Estimates from a network trained on simulations for materials that may not exist

Cr3ScMg2S8 (No. 166) (at 300 kelvin) was studied in ML-r2SCAN meta-GGA, where its phonon frequency below which 50% of the heat is carried equals 58.9 cm-1.
Within ML-r2SCAN meta-GGA, Hg3Ta2Mg10P2O23 (No. 25) (at 300 kelvin) is found to have a phonon frequency below which 50% of the heat is carried of 65.8 cm-1.
IrPSe (No. 29) (at 300 kelvin) was studied in ML-r2SCAN meta-GGA, where its phonon frequency below which 50% of the heat is carried equals 83.9 cm-1.
Within ML-r2SCAN meta-GGA, W2Mo4Mg9O27 (No. 185) (at 300 kelvin) is found to have a phonon frequency below which 50% of the heat is carried of 55.6 cm-1.
Within ML-r2SCAN meta-GGA, ordered K0.5Cs0.5F (No. 166) (at 300 kelvin) is found to have a phonon frequency below which 50% of the heat is carried of 43.1 cm-1.
Within ML-r²SCAN+U, Ni4VF10 (C2/m) (at 300 K) is found to have a phonon frequency below which 50% of the heat is carried of 80.2 cm-1.
WLa2CuO6 (No. 14) (at 300 kelvin) was studied in ML-r2SCAN meta-GGA, where its phonon frequency below which 50% of the heat is carried equals 46.3 cm-1.
BeNi3O4 (No. 121) (at 300 kelvin) was studied in ML-r²SCAN+rVV10, where its phonon frequency below which 50% of the heat is carried equals 85.7 cm-1.
Sb2AsO4Cl (No. 11) (at 300 kelvin) was studied in ML-r²SCAN+U, where its phonon frequency below which 50% of the heat is carried equals 42.8 cm-1.
Cr2YLaS6 (No. 5) (at 300 kelvin) was studied in ML-r2SCAN meta-GGA, where its phonon frequency below which 50% of the heat is carried equals 48.7 cm-1.
Within ML-r2SCAN meta-GGA, Pb5O2(VO4)2 (P-1) (at 300 K) is found to have a phonon frequency below which 50% of the heat is carried of 25.6 cm-1.
RhRuIn2O6 (No. 146) (at 300 kelvin) was studied in ML-r²SCAN+U, where its phonon frequency below which 50% of the heat is carried equals 66.2 cm-1.
MgGe(BO3)2 (R-3) (at 300 K) was studied in ML-r2SCAN meta-GGA, where its phonon frequency below which 50% of the heat is carried equals 123 cm-1.
Within ML-r²SCAN+rVV10, Ba2CdSi6Te3Se9 (P-1) (at 300 K) is found to have a phonon frequency below which 50% of the heat is carried of 24.2 cm-1.
SnBeCo2TeS3 (No. 8) (at 300 kelvin) was studied in ML-r2SCAN meta-GGA, where its phonon frequency below which 50% of the heat is carried equals 38.4 cm-1.
Zn2Mg3LaB3O11 (No. 67) (at 300 kelvin) was studied in ML-r2SCAN meta-GGA, where its phonon frequency below which 50% of the heat is carried equals 67.9 cm-1.
CaRuF5 (P-1) (at 300 K) was studied in ML-r²SCAN+U, where its phonon frequency below which 50% of the heat is carried equals 60.1 cm-1.
CuNb2(AsO4)2(OH)2 (P-1) (at 300 K) was studied in ML-r²SCAN+U, where its phonon frequency below which 50% of the heat is carried equals 55.4 cm-1.
Ir2Pr5K3S7O6 (No. 136) (at 300 kelvin) was studied in ML-r2SCAN meta-GGA, where its phonon frequency below which 50% of the heat is carried equals 43.7 cm-1.
Within ML-r²SCAN+rVV10, Sn2K2TeS3O4 (No. 4) (at 300 kelvin) is found to have a phonon frequency below which 50% of the heat is carried of 28.3 cm-1.
Al8As7N (No. 216) (at 300 kelvin) was studied in ML-r2SCAN meta-GGA, where its phonon frequency below which 50% of the heat is carried equals 61.7 cm-1.
stannite-type CdCu2GeTe4 (at 300 kelvin) was studied in ML-r2SCAN meta-GGA, where its phonon frequency below which 50% of the heat is carried equals 28.1 cm-1.
Within ML-r²SCAN+U, NiLi4O3 (No. 9) (at 300 kelvin) is found to have a phonon frequency below which 50% of the heat is carried of 82.7 cm-1.
PtCa2O4 (No. 55) (at 300 kelvin) was studied in ML-r2SCAN meta-GGA, where its phonon frequency below which 50% of the heat is carried equals 88.7 cm-1.